Surrogate-model predictions

| compound | space group | system | method | remark | result |
|---|---|---|---|---|---|
| alpha-alumina | - | beryllium-for-aluminum substitution paired with a lithium-for-aluminum substitution | ML-estimated HSE06 | shallow levels aren't counted | (+1/+2) level relative to the valence band maximum 0.36 eV |
| HfO2 | Pca21 | C on O's site next to Li on Hf's site | ML-estimated HSE06 | shallow levels aren't counted | (+3/+5) level relative to the valence band maximum 1.3 eV |
| monoclinic ZrO2 | P21/c | Ba on Zr's site next to W on Zr's site | ML-HSE06 | shallow levels aren't counted | acceptor ionization energy (-1/0) 3.44 eV |
| carbon (C) | Fd-3m, no. 227 | magnesium at a substitutional site paired with fluorine at an interstitial site | estimated HSE06 | shallow levels aren't counted | acceptor ionization energy (-1/0) 1.85 eV |
| diamond cubic silicon | - | silver at a substitutional site paired with iron at an interstitial site | ML-HSE06 | shallow levels aren't counted | (0/+1) level relative to the valence band maximum 0.53 eV |
| h-boron nitride | P6_3/mmc, no. 194 | beryllium-for-boron substitution paired with a potassium-for-boron substitution | ML-HSE06 | shallow levels aren't counted | (-3/-2) level relative to the valence band maximum 4.17 eV |
| HfSiO4 | I41/amd | S on O's site next to interstitial H | ML-estimated HSE06 | shallow levels aren't counted | (+3/+5) level relative to the valence band maximum 0.48 eV |
| wurtzite aluminum nitride | P6_3mc, no. 186 | nitrogen vacancy defect paired with manganese at an interstitial site | ML-estimated HSE06 | shallow levels aren't counted | (+3/+4) level relative to the valence band maximum 0.18 eV |
| alpha-quartz silica | P3_221, no. 154 | magnesium-for-silicon substitution paired with sodium at an interstitial site | estimated HSE06 | shallow levels aren't counted | (0/+1) level relative to the valence band maximum 1.46 eV |
| zincite (zinc oxide) | - | nitrogen-for-oxygen substitution paired with a sulfur-for-oxygen substitution | ML-predicted HSE06 | shallow levels aren't counted | (+1/+3) level relative to the valence band maximum 0.54 eV |
| rhombohedral lanthanum aluminate | R-3c, no. 167 | cadmium-for-aluminum substitution paired with nickel at an interstitial site | surrogate HSE06 | shallow levels aren't counted | (+1/+2) level relative to the valence band maximum 1.17 eV |
| 4H-silicon carbide | P6_3mc, no. 186 | boron-for-silicon substitution paired with chromium at an interstitial site | surrogate HSE06 | shallow levels aren't counted | acceptor ionization energy (-1/0) 3.06 eV |
| zinc-blende cadmium telluride | F-43m, no. 216 | boron-for-cadmium substitution paired with a bromine-for-tellurium substitution | ML-estimated HSE06 | shallow levels aren't counted | (0/+1) level relative to the valence band maximum 1.35 eV |
| cubic yttrium oxide | Ia-3, no. 206 | fluorine-for-oxygen substitution paired with a gallium-for-yttrium substitution | ML-estimated HSE06 | shallow levels aren't counted | (-1/+1) level relative to the valence band maximum 4.69 eV |
| wurtzite BeO | P63mc | Se on O's site next to W on Be's site | estimated HSE06 | shallow levels aren't counted | (-4/-3) level relative to the valence band maximum 9.42 eV |
| bixbyite indium oxide | - | selenium-for-oxygen substitution paired with a tin-for-indium substitution | ML-predicted HSE06 | shallow levels aren't counted | (+3/+5) level relative to the valence band maximum 0.4 eV |